ML estimates for known or invented materials (not calculations):

[ML-HSE06 hybrid DFT] triclinic Be4HfSrTeS6 in P-1, (1-11) surface plane, from the bulk band edges: ionisation energy = 5.9 eV
[ML-r2SCAN meta-GGA] TiGe2/β-Ga2O3(-201) contact: interfacial energy = -1.3 J/m^2
[ML-r2SCAN meta-GGA] monoclinic Cs2K2RuO4 (cesium potassium ruthenium oxide) in C2/m, temperature: 300: Tr(κL)/3 of the isotopically pure material at 300 K (BTE, r2SCAN functional) = 1.3 W/m-K
[ML-r2SCAN+rVV10] monoclinic AlIn2AsP2 in P2, temp. 300 K: isotopically pure lattice thermal conductivity = 24 W/m-K
[an ML model of a dielectric-dependent hybrid with spin–orbit coupling] BaTiO3/Sr0.5Pb0.5TiO3 on YLuO3(001) (remark: this method failed a lab check): ΔEv (first layer relative to the second layer) = -0.6 eV
[ML-r2SCAN, from the Fermi surface] tetragonal BiRhZnSb (bismuth rhodium zinc antimonide) in P4/nmm: direction-averaged plasma frequency = 5.0 eV
[ML-r2SCAN+rVV10] hexagonal Nb2GaC(0001) grown on cubic ZnS(110) (remark: this method failed a lab check): W_sep = 2.6 J/m^2
[ML-r2SCAN meta-GGA] triclinic Y-Rh-Zn compound Y3RhZn8 in P-1: Drude plasma frequency = 2.9 eV